Estimates for ideal, clean interfaces

ML-estimated r2SCAN+rVV10 gives tetragonal Ta₂B(211) on cubic LiI(100) (remark: this method failed a lab check: work of separation) an ideal work of separation (W_sep) of 0.84 J m-2. ML-estimated r2SCAN+rVV10 gives monoclinic MoO₂(101̄) on monoclinic SnNb₂O₆(100) (remark: this method failed a lab check: work of separation) an ideal work of separation (W_sep) of 0.53 J m-2. ML-estimated r2SCAN+rVV10 predicts that Fddd TiSi2(111) on C2/m Pt3Si(110) has an ideal work of separation (W_sep) of 3.43 J m-2. ML-estimated r2SCAN+rVV10 predicts that R-3m Sr2NI(0001) on I222 Ag2BaSnSe4(010) has an ideal work of separation (W_sep) of 0.71 J m-2. ML-estimated r2SCAN+rVV10 gives orthorhombic CsS(101) on cubic Li₂Se(110) an ideal work of separation (W_sep) of 0.4 J m-2. ML-estimated r2SCAN+rVV10 gives cubic TmMg(110) on tetragonal SnO(001) (remark: this method failed a lab check: work of separation) an ideal work of separation (W_sep) of 1.29 J m-2. ML-estimated r2SCAN+rVV10 gives cubic CoAl(110) on hexagonal MgB₂(0001) an ideal work of separation (W_sep) of 4.5 J m-2. ML-estimated r2SCAN+rVV10 predicts that cubic MgO(100) on rhombohedral LaAlO₃(112̄0) has an ideal work of separation (W_sep) of 0.98 J m-2. ML-estimated r2SCAN+rVV10 predicts that orthorhombic Ni₃B(010) on cubic TmAu(111) has an ideal work of separation (W_sep) of 3.81 J m-2. ML-estimated r2SCAN+rVV10 gives Nb(110) on TaN(11−20) (ε-TaN structure) (remark: this method has passed no lab check, and failed one on pairs that react) a separation work of 3.88 J m-2. ML-estimated r2SCAN+rVV10 gives tetragonal VNi₃(001) on monoclinic HfZrO₄(001) [ferroelectric hafnia (100)] (remark: this method failed a lab check: work of separation) an ideal work of separation (W_sep) of 3.07 J m-2. ML-estimated r2SCAN+rVV10 predicts that rhombohedral CdCl₂(0001) on InSe(0001) (P6₃/mmc) has an ideal work of separation (W_sep) of 0.23 J m-2. ML-estimated r2SCAN+rVV10 gives cubic AuZn(110) on cubic NdMg₂(100) an ideal work of separation (W_sep) of 2.36 J m-2. ML-estimated r2SCAN+rVV10 gives monoclinic Y₂GeO₅(101̄) on orthorhombic Ba₂ZnAs₂(010) an ideal work of separation (W_sep) of 1.09 J m-2. ML-estimated r2SCAN+rVV10 gives rhombohedral NaNO₃(101̄4) on cubic CaO(100) an ideal work of separation (W_sep) of 0.35 J m-2. ML-estimated r2SCAN+rVV10 predicts that Pnma Co2Si(100) on P-3m1 Hf2N2S(01-11) (remark: this method failed a lab check: work of separation) has an ideal work of separation (W_sep) of 2.49 J m-2.